Approximate values: calculated results with some random noise added.

For a complex of a substitutional Be impurity at the Ga site and an As vacancy in CuAu-I ordered InGaAs₂ (an ordered alloy), the (2+/0) charge transition level below the CBM expected from approximate DFT-HSE06 is about 0.7 eV.
We report the approximate DFT-HSE06 (5+/2+) charge transition level below the CBM for a complex of a substitutional C impurity at the O site and a substitutional Zr impurity at the In site in c-indium oxide (remark: the host may rearrange around C_O–Zr_In(+5); C_O–Zr_In(+5) may not be converged; C_O–Zr_In(+2) has rearranged away from the named sites) as 1.08 eV.
In approximate DFT-HSE06, the (0/1−) charge transition level below the CBM associated with a complex of a substitutional S impurity at the O site and a substitutional Zr impurity at the Si site in alpha-quartz silica is 0.6 eV.
The approximate DFT-HSE06 prediction for the donor ionization energy (1+/0) of a complex of a substitutional La impurity at the Hf site and a substitutional Zr impurity at the Hf site in monoclinic hafnium oxide is about 5.05 eV.
For Ge on La's site next to N on O's site in hexagonal La2O3 (P-3m1) (remark: Ge_La–N_O(+6) may not be converged; Ge_La–N_O(+5) may not be converged), approximate DFT-HSE06 gives the (6+/5+) charge transition level below the CBM as about 4.28 eV.
